Estimates, from a fitted model

Columns: ML-estimated stiffness coefficient C12 [GPa]; ML-estimated shear modulus [GPa]; ML-estimated compression modulus [GPa]; ML-estimated thermal conductivity [W/(m K)]
Ir₃Ni₂, 217, 145, 290, 70
TlGd0.96La0.04Te2, 17.9, 18.9, 32, 0.77
Co₂YB₂C, 144, 81, 190, 25
Ti₃Al₂Ca₃O₁₂, 100, 102, 160, 4.2
Fe₀.₅₇Ni₀.₄₃, 127, 59, 150, 72
Co₃Ga₂Si₃O₁₂, 120, 87, 180, 4.0
Mg₃DySb₆F₃₉, 11.8, 18.5, 24, 1.9
Mn0.82Fe0.18, 79, 72, 120, 10